Surrogate-model predictions

ML-r²SCAN+rVV10 gives Fd-3m LiGa(110)/I4_1/amd LuPO4(100) (remark: this method failed a lab check: work of separation) an interface separation energy of 1 J m-2.
ML-r²SCAN+rVV10 predicts that I4/mmm Gd2BiO2(001)/P6_3/mmc Al5C3N(0001) (remark: this method failed a lab check: work of separation) has an interface separation energy of 1.5 J m-2.